Ba₂CaAs₂ (space group P-3m1, no. 164) / ML-r²SCAN+rVV10 / hole mass (along c): 0.183 m_e
BaSr₃Mg₃NiF₁₆ (space group P2, no. 3) / ML-r2SCAN / hole mass (along c): 29.0 m_e
InSbTe3 (space group Pnma) / ML-r²SCAN+rVV10 / hole mass (along c): 1.47 m_e
strontium selenate (space group Pnma, no. 62) / ML-r2SCAN / hole mass (along c): 8.7 m_e
HgMgAsI (space group R3m, no. 160) / ML-r²SCAN+rVV10 / hole mass (along c): 3.0 m_e
Na₃Nd₃ZrS₈ (space group R-3m, no. 166) / ML-r2SCAN / hole mass (along c): 3.7 m_e
CsSm₂Na₃Te₅ (space group Cmcm, no. 63) / ML-r²SCAN+rVV10 / hole mass (along c): 0.84 m_e
Rb₄Ru₂OCl₁₀ (space group Pbca, no. 61) / ML-r²SCAN+rVV10 / hole mass (along c): 8.5 m_e
LiSAF (space group P-31c, no. 163) / ML-r2SCAN / hole mass (along c): 16.4 m_e
La₆Cr₃WO₂₁ (space group Cccm, no. 66) / ML-r2SCAN / hole mass (along c): 7.9 m_e
Cs₄RbK₃H₈ (space group R-3m, no. 166) / ML-r²SCAN+rVV10 / hole mass (along c): 0.82 m_e
TlBa₂VO₆ (space group I4/m, no. 87) / ML-r2SCAN / hole mass (along c): 1.52 m_e
Bi₂NiPbO₆ (space group R3, no. 146) / ML-r2SCAN / hole mass (along c): 6.3 m_e
Cu2MgSiSe4 (space group I-42m) / ML-r2SCAN / hole mass (along c): 1.12 m_e
RbPdPS₄ (space group I4/mcm, no. 140) / ML-r²SCAN+rVV10 / hole mass (along c): 1.16 m_e
ZnNbF₆ (space group P-1, no. 2) / ML-r2SCAN / hole mass (along c): 11.9 m_e